Surrogate-model predictions for real and hypothetical materials (not first-principles results):

ML-r2SCAN run on MnGe2F9 (Pnma, no. 62) finished: B0 = 24 GPa
ML-r²SCAN+rVV10 with HSE06 band edges run on CaYCuTeSe2 (Cmcm, no. 63), point defect Pt_Cu, in the growth environment that most promotes this defect (remark: further charges may be stable) finished: formation energy ΔEf with the Fermi level at the center of the bandgap = 1.6 eV